Machine-learning estimates for known or invented materials (not first-principles results)

Ga35CoN36 (Cm), (100) surface
functional: ML-r2SCAN meta-GGA
surface energy: 1.85 J/m2